Estimates from a network trained on simulations for materials that may not exist (not first-principles results).

When cubic ZrNiGe [F-43m, no. 216] (temperature: 300) is calculated with ML-DFT (r2SCAN), the direction-averaged phonon thermal conductivity of the isotopically pure crystal at room temperature from the Boltzmann transport equation with r2SCAN is 22.4 W/m-K.

When cubic BaSrSn [F-43m, no. 216] (temperature: 300) is calculated with ML-DFT (r2SCAN), the direction-averaged phonon thermal conductivity of the isotopically pure crystal at room temperature from the Boltzmann transport equation with r2SCAN is 2.43 W/m-K.

When tetragonal CrInSbO6 [I-4, no. 82] (at 300 K) is calculated with ML-r2SCAN+U, the lattice contribution to thermal conductivity in the isotopically pure limit is 10.1 W/m-K.

We ran ML-DFT (r2SCAN) on trigonal AuSi3C4As [P3m1, no. 156] (temperature: 300) and found that its direction-averaged phonon thermal conductivity of the isotopically pure crystal at room temperature from the Boltzmann transport equation with r2SCAN is 135 W/m-K.

We ran ML-DFT (r2SCAN) on hexagonal InAl2N3 [P6_1, no. 169] (at 300 K) and found that its lattice contribution to thermal conductivity in the isotopically pure limit is 55 W/m-K.

When orthorhombic Mn4Be12AlBO20 [Cmc2_1, no. 36] (at 300 K) is calculated with ML-r2SCAN+U, the lattice contribution to thermal conductivity in the isotopically pure limit is 16.0 W/m-K.

When trigonal Cs6CaHg2S6 [P-3, no. 147] (at 300 K) is calculated with ML-r2SCAN+rVV10, the lattice contribution to thermal conductivity in the isotopically pure limit is 0.49 W/m-K.

We ran ML-r2SCAN+rVV10 on Sr2Ca2Sb2O [I4/mmm] (at 300 K) and found that its lattice contribution to thermal conductivity in the isotopically pure limit is 4.2 W/m-K.

When monoclinic Co3O4F [Cc, no. 9] (at 300 K) is calculated with ML-DFT (r2SCAN), the lattice contribution to thermal conductivity in the isotopically pure limit is 18.4 W/m-K.

When monoclinic ZnBeSe2 [Cm, no. 8] (at 300 K) is calculated with ML-r2SCAN+rVV10, the lattice contribution to thermal conductivity in the isotopically pure limit is 19.1 W/m-K.

When orthorhombic Sr2OTe [Pmmn, no. 59] is calculated with ML-DFT (r2SCAN), the direction-averaged phonon thermal conductivity of the isotopically pure crystal at room temperature from the Boltzmann transport equation with r2SCAN is 3.2 W/m-K.

We ran ML-DFT (r2SCAN) on hexagonal CaP [P-62m, no. 189] (at 300 K) and found that its lattice contribution to thermal conductivity in the isotopically pure limit is 8.2 W/m-K.